{"compound": "Cu2InAlTe2Se2", "space_group": "Pmm2", "method": "ML-r2SCAN+rVV10 and r2SCAN", "average longitudinal optical (LO) phonon energy [meV]": 26}
{"compound": "NaZnF3 (sodium trifluorozincate)", "space_group": "Pm-3m", "method": "ML-DFT-r2SCAN", "average longitudinal optical (LO) phonon energy [meV]": 40}
{"compound": "Ba3 Ca2 O12 Sr1 Te2", "space_group": "R3", "method": "ML-DFT-r2SCAN", "average longitudinal optical (LO) phonon energy [meV]": 49}
{"compound": "TiSiMo2O10", "space_group": "P1", "method": "ML-r2SCAN+rVV10 and r2SCAN", "average longitudinal optical (LO) phonon energy [meV]": 79}
{"compound": "Ca3 Mg1 S4", "space_group": "Cmmm", "method": "ML-r2SCAN+rVV10 and r2SCAN", "average longitudinal optical (LO) phonon energy [meV]": 42}
{"compound": "Ba2 F1 In1 O3", "space_group": "P4/nmm", "method": "ML-DFT-r2SCAN", "average longitudinal optical (LO) phonon energy [meV]": 43}
{"compound": "Cr4 Lu3 O19 Rb2 Y1", "space_group": "C2/m", "method": "ML-DFT-r2SCAN", "average longitudinal optical (LO) phonon energy [meV]": 43}
{"compound": "ZnV2O6 (zinc metavanadate)", "space_group": "C2/m", "method": "ML-DFT-r2SCAN", "average longitudinal optical (LO) phonon energy [meV]": 66}
{"compound": "Cd1 Gd2 Mn3 S5 Se2", "space_group": "Fd-3m", "method": "ML-DFT-r2SCAN", "average longitudinal optical (LO) phonon energy [meV]": 30}
{"compound": "BaAuSeF", "space_group": "Cmme", "method": "ML-DFT-r2SCAN", "average longitudinal optical (LO) phonon energy [meV]": 22}
{"compound": "B1 K3 S3", "space_group": "Pnma", "method": "ML-DFT-r2SCAN", "average longitudinal optical (LO) phonon energy [meV]": 25}
{"compound": "Ag4 Ba3 Cu1 F6 Se3", "space_group": "P21", "method": "ML-DFT-r2SCAN", "average longitudinal optical (LO) phonon energy [meV]": 24}